Output of a DFT surrogate for possibly hypothetical materials

[ML-DD-RSH-CAM] RuCaSiSe5 [Pca2_1], Ru_{Ca} center (remark: further charges may be stable): acceptor ionization energy (0/−) = 1.4 eV
[ML-r2SCAN with HSE06's shift] amorphous Ti18.4Al8Nb7O66.5 (remark: a learned potential made the glass; this method failed a lab check): predicted optical gap E_opt from Tauc extrapolation = 4.1 eV